Values estimated by a neural network for known or invented materials

When Y in hcp Co at 450 K is calculated with ML-r2SCAN, the intergranular segregation free energy is -1.39 eV.